Surrogate-model predictions

{"compound": "cubic BAs", "system": "complex formed by Y on the B site and Y on the B site", "method": "ML-predicted HSE06 hybrid DFT", "binding energy (positive if they attract) (Y_B(0) + Y_B(0) + h⁺ → Y_B–Y_B(+1)) [eV]": 0.04}
{"compound": "α-quartz GeO2", "system": "complex formed by S on the O site and C at an interstitial site", "method": "ML-estimated HSE06 hybrid DFT", "binding energy (positive if they attract) (S_O(+2) + C_i(+2) → S_O–C_i(+4)) [eV]": -1.37}
{"compound": "diamond-cubic Ge", "space_group": "Fd-3m", "system": "Ag on Ge's site next to Sn on Ge's site", "method": "estimated HSE06 hybrid DFT", "binding energy (positive if they attract) (between neutral defects) [eV]": 0.17}
{"compound": "alpha-quartz SiO2", "system": "complex formed by Li on the Si site and Mg on the Si site", "method": "estimated HSE06 hybrid DFT", "binding energy (positive if they attract) (between neutral defects) [eV]": 3.93}